* tetragonal Ti6Te2Se (space group P4/n): ML-r²SCAN magnetic moment per atom 0.000 μ_B/atom
* monoclinic Cd2AsP3Pt2O16 (space group C2/m): ML-r2SCAN+U energy of zero-point lattice vibrations 86 meV atom⁻¹
* orthorhombic strontium selenogallate (SrGa2Se4) (space group Cccm): ML-HSE electronic polarisability 27.5 Å³ per formula unit
* orthorhombic Rb2PdP2 (space group Cmcm): ML-r2SCANh D_calc 4.03 g/cm^3